Output of a DFT surrogate for materials that may not exist (not simulated directly)

ML-r2SCAN predicts that Sc4AgS2 in Cmcm has a reflectance at a wavelength of 550 nm of 41.6 %.
ML-r2SCAN gives Fe3Au in P2/m a reflectance at a wavelength of 550 nm of 56.0 %.
ML-r2SCAN predicts that Y3Rh4Bi in R-3m has a reflectance at a wavelength of 550 nm of 43.2 %.
ML-r2SCAN predicts that NiInTiS3 in P21/m has a reflectance at a wavelength of 550 nm of 40.2 %.